Zn0.75Mg0.25Te/gallium antimonide heterojunction, coherently strained to (001)-oriented ZnTe | ML-HSE06 with spin–orbit coupling (remark: this method failed a lab check) | E_v(Zn0.75Mg0.25Te) - E_v(GaSb) -0.91 eV
AlAs0.1875Sb0.8125/Zn0.125Cd0.875S0.625Se0.375 heterojunction, coherently strained to (110)-oriented InP | ML-HSE06 with spin–orbit coupling (remark: this method failed a lab check) | E_v(AlAs0.1875Sb0.8125) - E_v(Zn0.125Cd0.875S0.625Se0.375) 1.61 eV
Al0.125Ga0.875As0.5Sb0.5/In0.5Al0.5P heterojunction, coherently strained to (001)-oriented GaAs0.625Sb0.375 | ML-HSE06 with spin–orbit coupling (remark: this method failed a lab check) | E_v(Al0.125Ga0.875As0.5Sb0.5) - E_v(In0.5Al0.5P) 1.03 eV
In0.1875Al0.125Ga0.6875As/Al0.8125Ga0.1875As heterojunction, coherently strained to (001)-oriented AlAs | ML-HSE06 with spin–orbit coupling (remark: this method failed a lab check) | E_v(In0.1875Al0.125Ga0.6875As) - E_v(Al0.8125Ga0.1875As) 0.47 eV
GaAs0.5P0.5/In0.0625Ga0.9375P heterojunction, coherently strained to (110)-oriented GaAs | ML-HSE06 with spin–orbit coupling (remark: this method failed a lab check) | E_v(GaAs0.5P0.5) - E_v(In0.0625Ga0.9375P) 0.17 eV
Zn0.3125Cd0.125Mg0.5625S0.4375Se0.5625/Hg0.25Mg0.75S0.3125Se0.6875 heterojunction, coherently strained to (110)-oriented InP | ML-HSE06 with spin–orbit coupling (remark: this method failed a lab check) | E_v(Zn0.3125Cd0.125Mg0.5625S0.4375Se0.5625) - E_v(Hg0.25Mg0.75S0.3125Se0.6875) -0.10 eV
Zn0.3125Cd0.6875S/GaAs0.25P0.75 heterojunction, coherently strained to (001)-oriented ZnSe | ML-HSE06 with spin–orbit coupling (remark: this method failed a lab check) | E_v(Zn0.3125Cd0.6875S) - E_v(GaAs0.25P0.75) -1.21 eV
AlAs0.125Sb0.875/In0.5Al0.5As0.0625Sb0.9375 on InP(110) | ML-HSE06 with spin–orbit coupling (remark: this method failed a lab check) | E_v(AlAs0.125Sb0.875) - E_v(In0.5Al0.5As0.0625Sb0.9375) -0.43 eV
Al0.5Ga0.5As0.25Sb0.75/MgS0.3125Se0.4375Te0.25 heterojunction, coherently strained to (001)-oriented In0.5625Ga0.4375As | ML-HSE06 with spin–orbit coupling (remark: this method failed a lab check) | E_v(Al0.5Ga0.5As0.25Sb0.75) - E_v(MgS0.3125Se0.4375Te0.25) 1.78 eV
In0.75Al0.25As/In0.8125Ga0.1875As heterojunction, coherently strained to (001)-oriented InP | ML-HSE06 with spin–orbit coupling (remark: this method failed a lab check) | E_v(In0.75Al0.25As) - E_v(In0.8125Ga0.1875As) -0.15 eV
Al0.4375Ga0.5625As/GaAs0.8125P0.125Sb0.0625 heterojunction, coherently strained to (001)-oriented In0.375Al0.625As | ML-HSE06 with spin–orbit coupling (remark: this method failed a lab check) | E_v(Al0.4375Ga0.5625As) - E_v(GaAs0.8125P0.125Sb0.0625) -0.30 eV
In0.75Ga0.25As0.8125Sb0.1875/In0.1875Al0.8125Sb on InAs(001) | ML-HSE06 with spin–orbit coupling (remark: this method failed a lab check) | E_v(In0.75Ga0.25As0.8125Sb0.1875) - E_v(In0.1875Al0.8125Sb) -0.17 eV